Surrogate-model predictions for possibly hypothetical materials.

Task: estimate the ML-r²SCAN+rVV10 result for the (310) face of As10 Be3 Hg2 Si5 in I4̄, tetragonal.
Answer: surface formation energy 0.9 J/m2

Task: estimate the ML-r2SCAN result for Hg1 In1 in R3̄m, rhombohedral.
Answer: formation energy per atom 0.0 eV per atom

Task: estimate the ML-r²SCAN with hybrid band edges result for Al₀.₉P₀.₁O₁.₆ on top of SiGe (remark: a learned potential made the glass; this method failed a lab check).
Answer: conduction band discontinuity (Al₀.₉P₀.₁O₁.₆ minus SiGe) 2.4 eV

Q: What does ML-r2SCAN give for the (101) face of barium monoxide in P4₂/mbc, tetragonal?
A: The surface formation energy is 0.5 J/m2.

Q: What does ML-r2SCAN give for La2 O11 Te4 in C2/c, monoclinic?
A: The electron effective mass m* is 2.5 m_e.

Task: estimate the ML-r2SCAN result for Ba1 O2 Si2 in I4/mmm, tetragonal.
Answer: formation energy per atom -2.0 eV per atom

Q: What does ML-r2SCAN give for Au5ZnSi in P4/mmm?
A: The electrical resistivity at 300 K is 13 micro-ohm cm.

Q: What does ML-r2SCAN give for Hf1 Mg1 Sr1 Te4 in Imma, orthorhombic?
A: The electron effective mass m* is 0.4 m_e.